Surrogate-model predictions

We ran ML-predicted r²SCAN+rVV10 on cubic LuMg(111)/hexagonal WS₂(0001) (remark: this method failed a lab check: work of separation) and found that its work of separation is 1.4 J/m².